Values estimated by a neural network for real and hypothetical materials.

Cd2SnGeBi4 in I-42d
functional: ML-GGA-PBEsol
B0: 38 GPa

SrTa3V2As2P3 in I4/mmm
functional: ML-r²SCAN, quasi-harmonic to first order
mean linear thermal expansion coefficient at 300 K from r2SCAN: 9 ppm/K

antimony (Sb) in R3̄m, Sr at infinite dilution
functional: ML-r²SCAN+rVV10
impurity solution energy relative to its pure element: -1.2 eV

TiPt₃Se₈ in R3̄m
functional: ML-r²SCAN+rVV10
mh: 0.9 mₑ

calcium diphosphate (Ca₂P₂O₇) in C2/c, carriers: electrons
functional: ML-HSE06 with spin-orbit coupling where it matters, over all directions
electron effective mass m*: 0.5 mₑ

CsAg₃O₂ in Ibam
functional: ML-HSE
estimated energy band gap: 2.3 eV

lanthanum scandate (LaScO₃) in Pnma, Cu replacing Sc (Cu_Sc), Δμ at the growth limit of lowest defect ΔHf
functional: ML-r²SCAN with HSE06 band edges
remark: further charges may be stable
ΔHf (EF = E_VBM + Eg/2): 0.0 eV

amorphous ZrO₂-Nb₂O₅-PbO (molar ratio 76:11.7:12.3)
functional: ML-r²SCAN+rVV10
remark: a learned potential made the glass
energy of formation: -3.3 eV per atom

largely disordered Ni3Zr on amorphous Al2O3 with 2 O/nm² between them
functional: ML-r²SCAN
remark: a learned potential made the glass; this method failed a lab check
Φm,eff: 4.0 eV

Fe₈Zn in I4₁/a
functional: ML-r²SCAN
modulus of rigidity: 61 GPa

SrHfO₃/CaTiO₃ heterostructure, coherently strained to (001)-oriented SrHf₀.₅Sn₀.₅O₃
functional: an ML model of a dielectric-dependent hybrid + spin-orbit coupling
remark: this method failed a lab check
conduction band step from the first layer to the second layer: -2.2 eV

ZrRu(110) covered by Pt₅Se₄(001)
functional: ML-r²SCAN+rVV10
remark: this method failed a lab check
work of separation: 2.8 J m-2

Sc₁₅Mn₂₁Nb₂Cr₇Ru₃ in Pm, Cr_Sc + Sc_Cr antisite pair, charge: 0
functional: ML-r²SCAN
formation energy of a close antisite pair: 0.6 eV

La₃BiN(100) surface in Cmcm
functional: ML-RPBE
energy of nitrogen adsorption with the revised Perdew–Burke–Ernzerhof (RPBE) functional: -1.8 eV

amorphous Hf84Cu16 oxide
functional: ML-r²SCAN+rVV10
remark: a learned potential made the glass
material density: 9.2 g/cc

Mg₃ZnCrO₇ in P1
functional: ML-r²SCAN+rVV10
estimated energy band gap: 1.2 eV

KYS₂(0001) covered by BaCO₃(001)
functional: ML-r²SCAN+rVV10
remark: this method failed a lab check
work of separation: 0.7 J m-2

Sr₀.₅Ca₀.₅Zr₀.₇₅Sn₀.₂₅O₃/CaₓPb₁₋ₓSnO₃ (x = 0.5) heterostructure, coherently strained to (001)-oriented SrTiO₃
functional: an ML model of a dielectric-dependent hybrid + spin-orbit coupling
remark: this method failed a lab check
valence band step from the second layer to the first layer: -1.4 eV

amorphous Se₄₃Ge₃₉Sb₁₈
functional: ML-r²SCAN+D3
remark: a learned potential made the glass
ΔEf: -0.1 eV per atom

Nb₄AsPtC₂ in P6̄m2
functional: ML-r²SCAN
estimated energy band gap: 0.0 eV

Zn₂Ge₂AsP₃ in C2
functional: ML-r²SCAN
remark: without LO-TO splitting
highest-frequency Γ mode without LO–TO splitting: 384 cm-1

Na₂CdSnSe₄ in I4̄
functional: ML-r²SCAN+rVV10
B0: 28 GPa

Zn₃TeS₂(021) surface in Cc
functional: ML-r²SCAN+rVV10
E_vac − E_VBM: 5.9 eV